Surrogate-model predictions

When the Pm-3m YbIn (110)/Pm-3n Mo3Ga (100) interface is calculated with surrogate r2SCAN+rVV10, the separation work is 2.8 J/m^2.
When P63/mmc V2AlC(0001) on P6/mmm YCu5(0001) is calculated with surrogate r2SCAN+rVV10, the separation work is 4.55 J/m^2.
When the P-6m2 molybdenum monocarbide (10-10)/Fm-3m tin telluride (100) interface is calculated with surrogate r2SCAN+rVV10 (remark: this method failed a lab check: work of separation), the separation work is 1.25 J/m^2.
When the P-421c tetrapalladium sulfide (100)/Cmc21 Ge2ON2 (110) interface is calculated with surrogate r2SCAN+rVV10 (remark: this method failed a lab check: work of separation), the separation work is 2.61 J/m^2.
We ran surrogate r2SCAN+rVV10 on the Fd-3m PrPt2 (100)/Fm-3m mercury polonide (100) interface and found that its separation work is 2.02 J/m^2.
We ran surrogate r2SCAN+rVV10 on Fm-3m Au(110) on I4mm Pb2ZrTiO6(110) [perovskite (100)] (remark: this method failed a lab check: work of separation) and found that its separation work is 0.96 J/m^2.
We ran surrogate r2SCAN+rVV10 on the Pm-3m MgAu (110)/P-62m Pt2Ge (10-11) interface and found that its separation work is 2.54 J/m^2.
We ran surrogate r2SCAN+rVV10 on the Fd-3m ScNi2 (100)/I41/a CaZnF4 (001) interface (remark: this method failed a lab check: work of separation) and found that its separation work is 1.82 J/m^2.